Properties predicted by machine learning for materials that may not exist (not first-principles results)

## Pnnm PtGe2(010) on Cm InGa3N4(010) [wurtzite (11-20)]
ML-r2SCAN+rVV10 with HSE06 band edges results
remark: this method failed a lab check
Schottky barrier Φn: 0.36 eV

## AlxGa1−xN (x = 0.75)/ZnO heterojunction, (10−10) orientation, at the in-plane lattice constant of ZnO
ML-HSE06+SOC results
remark: this method failed a lab check
valence band lineup (Al0.75Ga0.25N measured from ZnO): -0.36 eV

## Ta3Au on BeTe(110)
ML-r²SCAN results
γ_int: 1.11 J/m^2

## Si3N4(0001) (α-silicon nitride type)/Cu3Au(111) interface
ML-r2SCAN+rVV10 with HSE06 band edges results
Schottky barrier Φn: 4.08 eV

## monoclinic ZrAg13Br2O2F16 in C2/m, monoclinic
ML-r²SCAN results
E_f: -1.46 eV atom⁻¹

## triclinic Al2TeSe2 in P1, triclinic, (1 0 0) surface plane, from the bulk band edges
ML-r2SCAN+rVV10 results
ionization energy: 6.16 eV

## monoclinic Li3Mg2PaSe4S2 in C2/m, monoclinic
ML-HSE06 results
estimated band gap: 2.62 eV

## InAs1−xPx (x = 0.25)/GaAs1−xSbx (x = 0.8125) heterojunction, (001) orientation, at the in-plane lattice constant of In0.375Al0.625As
ML-HSE06+SOC results
remark: this method failed a lab check
conduction band lineup (GaAs0.1875Sb0.8125 measured from InAs0.75P0.25): 0.78 eV

## orthorhombic MgBe3Te4 in Immm, orthorhombic, temp. 300 K
ML-r²SCAN results
lattice thermal conductivity without isotope scattering: 14.6 W/m-K

## amorphous SiO2/HfO2 gate stack with 75% U–25% W oxide dipole layer
ML-r²SCAN results
remark: a learned potential made the glass; this method failed a lab check; the HfO2 is largely crystalline
ΔVT: -0.257 V

## ScF3 in Pnma, S on F's site
ML-r2SCAN with HSE06 band edges results
remark: further charges may be stable
(1-/0) defect level above the top of the valence band: 5.47 eV

## Y4C5(010) on a LiBr(100) substrate
ML-r2SCAN+rVV10 with HSE06 band edges results
remark: this method failed a lab check
Schottky barrier Φn: 2.11 eV

## monoclinic Ba2PdH4 in P21/c, monoclinic, v_Ba⁰, Ba-rich regime
ML-r2SCAN+rVV10 results
defect formation energy: 3.37 eV

## β-Al0.75Ga1.25O3/β-AlGaO3 on β-Ga2O3(010)
an ML model of a dielectric-dependent hybrid+SOC results
remark: this method failed a lab check
valence band lineup (β-Al0.75Ga1.25O3 measured from β-AlGaO3): 0.03 eV

## O solute in Ag at 900 K
ML-r²SCAN results
free energy change per solute atom on segregation from the bulk to grain boundaries: -0.32 eV

## rhombohedral Ti3Co2Cu2In4 in R3m, rhombohedral, (0001) surface plane
ML-r²SCAN results
γ_surf: 1.10 J/m^2